Task: estimate the ML-DFT-r2SCAN result for MnGe2 (I4/mcm).
Answer: size of the spin polarisation at Fermi level 0.0 %

Task: estimate the ML-DFT-r2SCAN result for Rh1 S1 Sb1 (Pca2_1).
Answer: electron density of states mass 2.53 m_e

Q: What does ML-DFT-r2SCAN give for Al20 Cu3 La15 Th4 (Immm)?
A: The interband ε2 (3 eV) is 12.2.

Q: What does ML-DFT-r2SCAN give for Co1 Ni2 Zn3 (P4/mmm)?
A: The elastic constant (C66) is 92.6 GPa.

Task: estimate the ML-DFT-r2SCAN result for Nb2V3Sc (P63/mmc).
Answer: unscreened plasma energy of free electrons 2.81 eV

Q: What does ML-r²SCAN+rVV10 shifted to the HSE06 gap give for RbCaGeAu2BrF14 (P1)?
A: The predicted onset above band gap is 0.111 eV.

Q: What does ML-DFT-r2SCAN give for CaSb2O6 (P-31m)?
A: The predicted least direct gap slope with log volume is -4.24 eV.

Task: estimate the ML-DFT-r2SCAN result for SrBi2O4 (C2/c).
Answer: mean phonon frequency 262 cm-1